## Pt4Nb5O15 (C2/c)
ML-r2SCAN meta-GGA results
predicted E_gap: 0.0 eV

## GaAsSb (Sb fraction 0.5625)/In0.4375Ga0.5625As0.25Sb0.75 heterostructure, strained to InP (001)
ML-HSE06 + SOC results
remark: this method failed a lab check
band offset VBM(GaAs0.4375Sb0.5625) − VBM(In0.4375Ga0.5625As0.25Sb0.75): -0.4 eV

## Ni3Sn4 on Si(111), with segregated Bi
ML-r2SCAN meta-GGA results
energy per unit interface area: 0.8 J/m²

## C8H12O2 (P-1), 300 K
ML-r2SCAN meta-GGA results
isotopically pure lattice thermal conductivity: 2.1 W m⁻¹ K⁻¹

## amorphous silicon sodium aluminum oxide (Na/(Si+Na+Al) = 0.32, Al/(Si+Na+Al) = 0.16)
ML-r2SCAN with HSE06's shift results
remark: a learned potential made the glass; this method failed a lab check
predicted Eg (Tauc): 6.0 eV

## Al(110) deposited on Cs2PtCl6(110)
ML-r2SCAN+rVV10 with HSE06 band edges results
remark: this method failed a lab check
electron Schottky barrier: 0.6 eV

## InCrMo2O8 (P21/c)
ML-r2SCAN+U results
hole mass: 6 m0

## In(110) deposited on cubic C(111), fit 2
ML-r2SCAN+rVV10 with HSE06 band edges results
remark: this method failed a lab check
electron Schottky barrier: 4.1 eV